Machine-learning estimates, not calculations

CoAl(110) deposited on MoN(101̄1) (δ-MoN type); surrogate r2SCAN+rVV10 (remark: this method has passed no lab check, and failed one on pairs that react); work of separation W_sep 3.8 J/m2
TaC(100)/K₃Bi(0001) stack; surrogate r2SCAN+rVV10 (remark: this method failed a lab check: work of separation); work of separation W_sep 0.54 J/m2
BaPd(111)/ScAs(100) stack; surrogate r2SCAN+rVV10; work of separation W_sep 1.08 J/m2
Bi₃Se₄(0001)/Cs₂PbCl₆(111) stack; surrogate r2SCAN+rVV10 (remark: this method failed a lab check: work of separation); work of separation W_sep 0.26 J/m2
HfH₂(101)/Zr₃O(101̄1) stack; surrogate r2SCAN+rVV10; work of separation W_sep 2.58 J/m2
Ba₃P₄(010)/rhombohedral InSe(0001) stack; surrogate r2SCAN+rVV10; work of separation W_sep 0.39 J/m2
Tm(0001)/GeS(100) stack; surrogate r2SCAN+rVV10 (remark: this method failed a lab check: work of separation); work of separation W_sep 2.46 J/m2
NbPd₃(001)/TiAlN₂(001) [rock salt (100)] stack; surrogate r2SCAN+rVV10; work of separation W_sep 3.02 J/m2
Mo₃Ga(110)/Ca₂SiO₄(100) stack; surrogate r2SCAN+rVV10 (remark: this method failed a lab check: work of separation); work of separation W_sep 1.85 J/m2
TaB₂(101̄2)/CaHI(001) stack; surrogate r2SCAN+rVV10 (remark: this method failed a lab check: work of separation); work of separation W_sep 0.51 J/m2
CaF₂(110)/KTaO₃(100) stack; surrogate r2SCAN+rVV10; work of separation W_sep 0.79 J/m2
SrPd₅(0001)/KBr(100) stack; surrogate r2SCAN+rVV10 (remark: this method failed a lab check: work of separation); work of separation W_sep 0.68 J/m2
I4/mmm WSi2(001) on Fm-3m LiF(100); surrogate r2SCAN+rVV10 (remark: this method failed a lab check: work of separation); work of separation W_sep 0.19 J/m2
Pt₃Sn(111) deposited on PbWO₄(101) (scheelite type); surrogate r2SCAN+rVV10 (remark: this method failed a lab check: a work of adhesion's change between two substrates); work of separation W_sep 0.75 J/m2
Pt(100)/V₃Si(111) stack; surrogate r2SCAN+rVV10; work of separation W_sep 5.6 J/m2
P4132 Nb3Al2C(100) on Fm-3m Cs2PtCl6(100); surrogate r2SCAN+rVV10 (remark: this method failed a lab check: work of separation); work of separation W_sep 0.73 J/m2
P4/mbm V3B2(100) on C2/m CoGe(100); surrogate r2SCAN+rVV10; work of separation W_sep 4.42 J/m2
Re(0001) deposited on Ga₂O₃(100) (β-gallia structure); surrogate r2SCAN+rVV10 (remark: this method failed a lab check: a work of adhesion's change between two substrates); work of separation W_sep 1.1 J/m2
P63/mmc NiSb(0001) on I41md NbAs(101); surrogate r2SCAN+rVV10; work of separation W_sep 2.75 J/m2
Fe₃Al(110)/Li₂Te(111) stack; surrogate r2SCAN+rVV10 (remark: this method failed a lab check: work of separation); work of separation W_sep 0.8 J/m2
I4/mcm Ta2B(001) on Fm-3m YSe(100); surrogate r2SCAN+rVV10; work of separation W_sep 2.11 J/m2
P63/mmc Ti2InN(0001) on Cmcm SrSn(111); surrogate r2SCAN+rVV10; work of separation W_sep 2.45 J/m2
I4/mmm Gd2BiO2(001) on Pm-3m TiIr3(110); surrogate r2SCAN+rVV10; work of separation W_sep 3.39 J/m2
Nb₂GaC(0001)/Ag₂BaSnS₄(100) stack; surrogate r2SCAN+rVV10 (remark: this method failed a lab check: work of separation); work of separation W_sep 2.84 J/m2
CoAl(110) deposited on WB(110) (α-MoB type); surrogate r2SCAN+rVV10 (remark: this method has passed no lab check, and failed one on pairs that react); work of separation W_sep 3.92 J/m2
YPd₃(111)/Ba₂TiSi₂O₈(100) stack; surrogate r2SCAN+rVV10 (remark: this method failed a lab check: work of separation); work of separation W_sep 1.12 J/m2
SbI₃(011̄2)/CaZn₂P₂(101̄1) stack; surrogate r2SCAN+rVV10; work of separation W_sep 0.34 J/m2
TmIn₃(110)/ZrRu(100) stack; surrogate r2SCAN+rVV10; work of separation W_sep 3.57 J/m2
Nb(110) deposited on MoN(101̄1) (δ-MoN type); surrogate r2SCAN+rVV10 (remark: this method has passed no lab check, and failed one on pairs that react); work of separation W_sep 4.35 J/m2
F-43m GaAs(100) on Pa-3 PtP2(100); surrogate r2SCAN+rVV10; work of separation W_sep 1.88 J/m2
cubic GaN(100)/CdTe(100) stack; surrogate r2SCAN+rVV10; work of separation W_sep 1.54 J/m2
Pm-3m Ti3AlN(110) on Fm-3m Cs2SnCl6(110); surrogate r2SCAN+rVV10 (remark: this method failed a lab check: work of separation); work of separation W_sep 1.77 J/m2